Estimated by a model fitted to DFT

According to estimated r2SCAN+rVV10, P-6m2 NbN(10-10) on Pnma IrGe(011) has a work of separation of 1.14 J/m².
According to estimated r2SCAN+rVV10, Li₂CN₂ (101) (I4/mmm) with a ZnV₂O₆ (001) (C2/m) overlayer has a work of separation of 1.12 J/m².
At the estimated r2SCAN+rVV10 level, ZrB₂ (101̄1) (P6/mmm) with a Hf₅Ge₃ (101̄0) (P6₃/mcm) overlayer shows a work of separation of 4.2 J/m².
According to estimated r2SCAN+rVV10, LaOF (101) (P4/nmm) with a Pt₂Si (112) (I4/mmm) overlayer (remark: this method failed a lab check: work of separation) has a work of separation of 1 J/m².
At the estimated r2SCAN+rVV10 level, Li₂CeP₂ (0001) (P3̄m1) with a NaYS₂ (0001) (R3̄m) overlayer shows a work of separation of 0.78 J/m².
At the estimated r2SCAN+rVV10 level, Pm-3n V3Si(111) on R3m MoS2(0001) (remark: this method failed a lab check: work of separation) shows a work of separation of 1.81 J/m².
According to estimated r2SCAN+rVV10, Pm-3m MgPd(110) on Pnma Ni3B(010) has a work of separation of 3.22 J/m².
According to estimated r2SCAN+rVV10, ZnGeO₃ (0001) (R3̄) with an Al (111) (Fm3̄m) overlayer (remark: this method failed a lab check: work of separation) has a work of separation of 1.08 J/m².
According to estimated r2SCAN+rVV10, KCl (100) (Fm3̄m) with a MgF₂ (100) (P4₂/mnm) overlayer has a work of separation of 0.38 J/m².
According to estimated r2SCAN+rVV10, P4/mmm TiAl(110) on P63/mmc MnAs(10-10) has a work of separation of 2.24 J/m².
According to estimated r2SCAN+rVV10, MgGeAs₂ (001) (I4̄2d) with a CoB (110) (Pnma) overlayer (remark: this method failed a lab check: work of separation) has a work of separation of 2.55 J/m².
According to estimated r2SCAN+rVV10, VFeSb (100) (F4̄3m) with a ThSe (100) (Fm3̄m) overlayer (remark: this method failed a lab check: work of separation) has a work of separation of 2.55 J/m².
According to estimated r2SCAN+rVV10, Cu₂GeTe₃ (010) (Imm2) with a DyH₂ (110) (Fm3̄m) overlayer has a work of separation of 1.29 J/m².
According to estimated r2SCAN+rVV10, a film of Sb (0001) on YPO₄ (100) (remark: this method failed a lab check: a work of adhesion's change between two substrates) has a work of separation of 0.33 J/m².
According to estimated r2SCAN+rVV10, a film of Pb (001) on BeO (101̄0) (remark: this method failed a lab check: a work of adhesion's change between two substrates) has a work of separation of 0.37 J/m².
According to estimated r2SCAN+rVV10, Cs₂PbCl₆ (100) (Fm3̄m) with a LaSb (100) (Fm3̄m) overlayer (remark: this method failed a lab check: work of separation) has a work of separation of 0.23 J/m².